Q: What does ML-r2SCAN with HSE06 band edges give for a Pt2Sn3 contact to N-terminated diamond(110) (remark: this method failed a lab check)?
A: The Schottky barrier to the conduction band is 2.2 eV.

Task: estimate the ML-r2SCAN with HSE06 band edges result for a ZrPt3 contact to Ge(100) (remark: this method failed a lab check).
Answer: Schottky barrier to the conduction band 0.6 eV

Task: estimate the ML-r2SCAN+U and HSE06 result for Nd2Co(SO4)2(TeO3)2 [P1].
Answer: static εr 9

Q: What does ML-DFT (r2SCAN) give for W2AgYO8 [#2]?
A: The elastic shear modulus is 41 GPa.

Task: estimate the ML-DFT (r2SCAN) result for Cu3BO7P [#8].
Answer: mean linear CTE at room temperature 8 10⁻⁶/K

Task: estimate the ML-r2SCAN+rVV10 result for BiBa8Sb2P4 [#12].
Answer: plasma frequency ωp 1.1 eV

Q: What does ML-DFT (r2SCAN) give for Pd8ScGa2 [C2/m]?
A: The predicted bandgap is 0.0 eV.

Task: estimate the ML-r2SCAN with HSE06's shift result for amorphous Ta63Si37 oxynitride with 56% N (remark: a learned potential made the glass; this method failed a lab check).
Answer: predicted Tauc optical gap 3.3 eV